Output of a DFT surrogate for materials that may not exist (not calculations)

1. Ni3ZnAl2 (P4/mmm), (102) surface: ML-r2SCAN meta-GGA NH$_{3}$ adsorption energy (r2SCAN) -0.85 eV
2. LaZn2Al2 (I4/mmm), (112) surface: ML-RPBE adsorption energy of OH calculated with the RPBE functional -1.10 eV
3. NbNi2B2 (I4/mmm), (001) surface: an ML model of the study of adsorption in HSE06+D4 (starting from r2SCAN's structures) HSE06+D4 adsorption energy of sulfur -3.23 eV
4. (110)-oriented tetragonal LaCu$_{2}$P$_{2}$ surface (I4/mmm): ML-r2SCAN meta-GGA r2SCAN-calculated hydrogen adsorption energy ΔE_H -0.27 eV
5. (0001)-oriented rhombohedral Sb$_{2}$GaSe$_{4}$ surface (R$\bar{3}$m): ML-RPBE adsorption energy of CO calculated with the RPBE functional 0.04 eV
6. (103)-oriented orthorhombic Sc$_{2}$TiC surface (Immm): an ML model of the study of adsorption in HSE06+D4 (starting from r2SCAN's structures) HSE06+D4 adsorption energy of hydrogen -1.28 eV
7. (11$\bar{3}$)-oriented monoclinic CaGeP$_{2}$ surface (C2/c): ML-RPBE E$_{ads}$(H) from RPBE -0.18 eV
8. (211)-oriented monoclinic Lu$_{2}$ThInC surface (C2/c): ML-RPBE adsorption energy of CO calculated with the RPBE functional -2.16 eV
9. Na2CeSn4 (R-3m), (0001) surface: ML-RPBE E$_{ads}$(N) from RPBE 0.65 eV
10. DyMgAl2Co2Ag (P-6m2), (40-41) surface: ML-RPBE E$_{ads}$(H) from RPBE -0.59 eV
11. (01$\bar{1}$1)-oriented trigonal Co$_{8}$Ga$_{7}$Ge$_{5}$ surface (P3m1): ML-r2SCAN meta-GGA r2SCAN-calculated carbon adsorption energy ΔE_C 2.67 eV
12. MgIn2Sn (P4/mmm), (001) surface: an ML model of the study of adsorption in HSE06+D4 (starting from r2SCAN's structures) HSE06+D4 adsorption energy of hydrogen 0.35 eV
13. Ag2HgSnS4 (I-4), (110) surface: an ML model of the study of adsorption in HSE06 (starting from r2SCAN+rVV10's structures) sulfur adsorption energy calculated with the HSE06 hybrid functional 0.59 eV
14. (10$\bar{1}$)-oriented monoclinic Au$_{2}$ZrOSe$_{4}$ surface (Pm): ML-RPBE E$_{ads}$(H) from RPBE -0.10 eV
15. (10$\bar{1}$0)-oriented hexagonal ScZr$_{3}$N$_{4}$ surface (P6$_{3}$/mmc): an ML model of the study of adsorption in HSE06+D4 (starting from r2SCAN's structures) HSE06-D4 adsorption energy of CO -1.77 eV
16. CoRhZn2 (I4/mmm), (211) surface: ML-RPBE E$_{ads}$(C) from RPBE 2.33 eV
17. Y2ZrO5 (C2/m), (40-1) surface: ML-BEEF-vdW, on RPBE's structures N adsorption energy (BEEF-vdW) 1.90 eV
18. Ti3Si2Ni4O3 (R32), (10-14) surface: ML-r2SCAN meta-GGA H$_{2}$O adsorption energy (r2SCAN) -0.97 eV
19. (112)-oriented orthorhombic NiBeF$_{4}$ surface (Cmcm): ML-r2SCAN meta-GGA NH$_{3}$ adsorption energy (r2SCAN) -1.57 eV
20. (001)-oriented orthorhombic Ir$_{4}$PB surface (Pnma): an ML model of the study of adsorption in HSE06+D4 (starting from r2SCAN's structures) HSE06+D4 adsorption energy of hydrogen -0.83 eV
21. (0001)-oriented rhombohedral LaRh$_{2}$Ir surface (R$\bar{3}$m): ML-r2SCAN meta-GGA r2SCAN-calculated hydrogen adsorption energy ΔE_H -0.75 eV
22. trigonal MgTeO$_{3}$ (magnesium tellurite) (P$\bar{3}$1c), (0001) facet: ML-r2SCAN meta-GGA H$_{2}$O adsorption energy (r2SCAN) -0.52 eV
23. (101)-oriented tetragonal Ti$_{5}$Te$_{4}$ surface (I4/m): ML-r2SCAN meta-GGA r2SCAN-calculated chlorine adsorption energy ΔE_Cl -2.22 eV
24. (011)-oriented orthorhombic Rh$_{3}$Si$_{4}$ surface (Pnma): an ML model of the study of adsorption in HSE06+D4 (starting from r2SCAN's structures) HSE06-D4 adsorption energy of CO -1.20 eV